spinel ZnRh2O4(100) on top of hexagonal TiB2(10-12), lattice match 4 by ML-r2SCAN+rVV10 (remark: this method failed a lab check) -> work of separation per unit area 5.48 J/m²
cubic CdTe(110) on top of L12 VIr3(111) by ML-r2SCAN+rVV10 (remark: this method failed a lab check) -> work of separation per unit area 1.94 J/m²